Machine-learning estimates, not calculations

## monoclinic HfO2 (P21/c), Lu substituting for Hf paired with interstitial C
ML-HSE06 results
binding energy of the complex formed via Lu_Hf(-1) + C_i(+1) → Lu_Hf–C_i(0): 0.53 eV

## wurtzite ZnO, As on Zn's site next to Hf on Zn's site
ML-estimated HSE06 results
binding energy associated with As_Zn(+1) + Hf_Zn(+2) → As_Zn–Hf_Zn(+3): -0.67 eV

## rhombohedral perovskite LaAlO3, Ge on the Al sublattice directly beside the Li_Al substitutional defect
ML-predicted HSE06 results
energy lowering upon pairing, Ge_Al(+1) + Li_Al(+1) → Ge_Al–Li_Al(+2): 0.05 eV

## zinc-blende AlAs (F-43m), C on As's site next to N on As's site
ML-predicted HSE06 results
charge-conserving binding energy for C_As(-1) + N_As(0) → C_As–N_As(-1): -0.18 eV

## beta-Ga2O3, complex of S on the O site and Y in place of one Ga atom
ML-predicted HSE06 results
binding energy (positive if they attract) (S_O(+2) + Y_Ga(0) → S_O–Y_Ga(+2)): -0.05 eV

## zinc-blende InP (F-43m), Sc_In substitution beside C replacing a P atom
ML-HSE06 results
binding energy (positive if they attract) (C_P(-1) + Sc_In(0) + h⁺ → C_P–Sc_In(0)): 0 eV

## β-Si3N4, Ca on Si's site next to Te on N's site
ML-HSE06 results
association energy for Ca_Si(-2) + Te_N(+1) → Ca_Si–Te_N(-1): 1.92 eV

## C (Fd-3m), substitutional Nb on the C site in the first coordination shell of one Si atom in place of a host C atom
ML-predicted HSE06 results
binding energy for Nb_C(-1) + Si_C(0) → Nb_C–Si_C(-1): -0.69 eV

## zinc-blende SiGe (F-43m), interstitial H next to interstitial N, an ordered alloy
ML-HSE06 results
association energy for H_i(+1) + N_i(-1) → H_i–N_i(0): 1.97 eV

## α-quartz SiO2, As_O-Cr_i pair
ML-estimated HSE06 results
binding energy (positive if they attract) (between neutral defects): 3.06 eV

## alpha-Al2O3, nearest-neighbour configuration of Re on the Al sublattice and Mn at an interstitial site
ML-estimated HSE06 results
pair binding energy (Re_Al(0) + Mn_i(+1) → Re_Al–Mn_i(+1)): 1.35 eV

## zinc-blende GaP, single Ti atom replacing Ga directly beside substitutional Cd on the Ga site
surrogate HSE06 results
binding energy with the Fermi level at the conduction band's bottom: -0.23 eV

## bixbyite In2O3 (Ia-3), extra, interstitial Li atom beside N in place of one O atom
surrogate HSE06 results
binding energy (Fermi level at the host's own trapped hole's level): -1.44 eV

## bixbyite Y2O3, C in place of one O atom next to a missing Y atom
surrogate HSE06 results
binding energy for C_O(+6) + v_Y(-3) → C_O–v_Y(+3): 5.74 eV

## litharge-type SnO, C_i defect immediately neighbouring Mn at an interstitial site
estimated HSE06 results
neutral complex dissociation energy: 1.17 eV

## zinc-blende GaSb (F-43m), F at a Sb site next to substitutional Ga on the Sb sublattice
surrogate HSE06 results
pair binding energy for a Fermi level at the conduction band's bottom: 0.14 eV

## anatase TiO2, one F atom in an interstitial position immediately neighbouring N at a site normally held by O
estimated HSE06 results
association energy for N_O(+5) + F_i(-1) → N_O–F_i(+4): 0.88 eV

## zircon, ZrSiO4, nearest-neighbour pair of Cr at an interstitial site and interstitial Na
surrogate HSE06 results
binding energy (positive if they attract) (Cr_i(0) + Na_i(-1) → Cr_i–Na_i(-1)): 1.23 eV

## 4H-SiC, O on C's site next to interstitial Fe
ML-estimated HSE06 results
complex binding energy, O_C(+1) + Fe_i(+1) → O_C–Fe_i(+2): 0.64 eV

## m-ZrO2, I_O-Co_i pair
ML-HSE06 results
complex binding energy with E_F at mid-gap: -0.05 eV

## hexagonal La2O3 (P-3m1), complex of C at a La site and Sr on the La site
ML-predicted HSE06 results
pair binding energy (C_La(+1) + Sr_La(-1) → C_La–Sr_La(0)): 0.42 eV

## wurtzite AlN, P on N's site next to a vacancy of Al
ML-HSE06 results
neutral binding energy: 3.4 eV

## 2H-WSe2, complex of a Fe atom occupying a W site and an O atom at an interstitial site
ML-predicted HSE06 results
pair binding energy for a Fermi level at the conduction band's bottom: -0.34 eV

## zircon-type HfSiO4, Sn on Si's site next to interstitial H
surrogate HSE06 results
binding energy when E_F lies at the conduction band's bottom: -1.58 eV